# Output of a DFT surrogate (not calculations)

formula  space group  system  theory  remark  formation energy for E_F in the middle of the band gap [eV]
InGeTaO₆  P312  V_O, at the chemical potential limit most favorable to the defect  ML-r²SCAN with HSE06 band edges  further charges may be stable  0.57